Estimates for ideal, clean interfaces

compound	method	remark	work of separation [J m-2]
Fd-3m YIr2(100) on P4/mmm NbRu(111)	ML-predicted r2SCAN+rVV10	-	4.63
BeS (110) [F-43m] covered by MoO2 (100) [P42/mnm]	ML-predicted r2SCAN+rVV10	this method failed a lab check: work of separation	1.87